Surrogate-model predictions

monoclinic ZrO2, complex of a F_i interstitial and an O_i interstitial | surrogate HSE06 | binding energy of the pair in charge state -1: 0.32 eV
cubic Sc2O3 (Ia-3), Si on Sc's site next to interstitial vanadium (V, which isn't a vacancy) | surrogate HSE06 | E$_b$ (neutral defects, positive if bound): 1.83 eV
β-Ga2O3, N_O-Ni_i complex | estimated HSE06 | pair binding energy (N_O(0) + Ni_i(+2) → N_O–Ni_i(+2)): 0.25 eV
crystalline InGaZnO4, with Ga and Zn ordered in rows, substitutional gallium on the zinc sublattice next to hafnium replacing a gallium atom | estimated HSE06 | binding energy evaluated at the conduction band's bottom: -0.28 eV
wurtzite ZnO, Ta on Zn's site next to interstitial Ni | ML-predicted HSE06 | binding energy for Ta_Zn(+2) + Ni_i(+1) → Ta_Zn–Ni_i(+3): -0.53 eV
monoclinic HfO2 (P21/c), extra Hf atom between lattice sites with the As_Hf substitutional defect as its nearest neighbour | estimated HSE06 | energy lowering upon pairing, As_Hf(-1) + Hf_i(+4) → As_Hf–Hf_i(+3): 2.75 eV
wurtzite AlN, single I atom replacing N as a nearest neighbour of La at a site normally held by Al | estimated HSE06 | complex binding energy for total charge 0: 0.59 eV
zinc-blende CdTe (F-43m), I on Te's site next to W on Cd's site | ML-HSE06 | binding energy (positive if they attract) (I_Te(+1) + W_Cd(+1) → I_Te–W_Cd(+2)): -0.12 eV